Estimated by a model fitted to DFT

With ML-estimated hybrid DFT (HSE06), we obtain for the Cr$_{\mathrm{i}}$–Cr$_{\mathrm{i}}$ complex in Ge (germanium) (remark: shallow levels aren't counted) an E(+2/+1) - E$_{VBM}$ of 0.34 eV. With ML-predicted DFT (r2SCAN), we obtain for vacancy-mediated W diffusion on the Sn sublattice in SnO$_{2}$ (tin(IV) oxide) [P4$_{2}$/mnm] (rutile, triply negative) a migration barrier of 3.76 eV. With ML-estimated hybrid DFT (HSE06), we obtain for interstitial F next to interstitial Fe in diamond cubic Si [Fd-3m] (remark: shallow levels aren't counted) an E(+1/0) - E$_{VBM}$ of 0.33 eV. With ML-estimated hybrid DFT (HSE06), we obtain for the K$_{\mathrm{i}}$–Ge$_{\mathrm{C}}$ complex in diamond (carbon) (remark: shallow levels aren't counted) an E(+1/-1) - E$_{VBM}$ of 5.26 eV.